Properties predicted by machine learning for materials that may not exist (not simulated directly).

crystal & space group & case & theory & remark & result \\
\hline
film of crystalline Mo$_{3}$Ta on a-Al$_{2}$O$_{3}$, with 7 interfacial O atoms per nm² & - & - & ML-r²SCAN & a learned potential made the glass & unrelaxed work of separation 1.78 J/m² \\
Ca4Si2O7F2 & P21/c & S on F's site & ML-r2SCAN with HSE06 band edges & further charges may be stable & transition level above valence band (+1/0) 2.10 eV \\
amorphous Zr46La45Sc9 oxide & - & - & ML-r²SCAN & a learned potential made the glass & static dielectric constant 24.5 \\
AgTaO$_{3}$/LaAl$_{x}$Sc$_{1-x}$O$_{3}$ (x = 0.5) heterojunction (substrate: SrTiO$_{3}$(001)) & - & - & an ML model of a dielectric-dependent hybrid+SOC & this method failed a lab check & electron barrier from the first layer into the second 2.45 eV \\
Zn2CdBr4F2 & P21/c & - & ML-r2SCAN+rVV10 & without LO-TO splitting & top optical phonon 452 cm-1 \\
RhVF$_{6}$ & P-1, #2 & - & ML-r2SCAN+U & - & hole mass 5.6 m_e \\
KBiS$_{2}$ (potassium bismuth sulfide) & R-3m, #166 & $\mathrm{Ca_{K}}$, in the growth that favours it most & ML-r2SCAN+rVV10 with HSE06 band edges & further charges may be stable & formation energy with Fermi level in mid gap -0.25 eV \\
SrLaSn4 & P6/mmm & - & ML-r²SCAN & - & bulk modulus 43.7 GPa \\
Hf$_{2}$TaPd$_{2}$Cu$_{2}$As$_{4}$ & Pm, #6 & - & ML-HSE06 & - & estimated band gap 0.00 eV \\
Mg6TlIn3 & P-1 & - & ML-r²SCAN & - & energy of formation -0.07 eV/atom \\
amorphous Mo84La9Sr7 oxide & - & - & ML-r2SCAN with HSE06's shift & a learned potential made the glass; this method failed a lab check & estimated Tauc gap 4.06 eV \\
RbY$_{2}$CuS$_{4}$ & Cmcm, #63 & - & ML-HSE06 & - & estimated band gap 1.94 eV \\
BaSr2PbO5 & Immm & - & ML-r²SCAN & - & electronic permittivity 4.21 \\
glassy Pb$_{0.51}$Y$_{0.34}$Nb$_{0.09}$In$_{0.06}$O$_{1.335}$ & - & - & ML-r²SCAN & a learned potential made the glass & static dielectric constant 20.2 \\
Cd2Sb2O7 & P3121 & - & ML-r²SCAN & - & energy of formation -1.52 eV/atom \\
BaPt$_{4}$In$_{6}$ & P-6m2, #187 & - & ML-r²SCAN & - & bulk modulus 104 GPa \\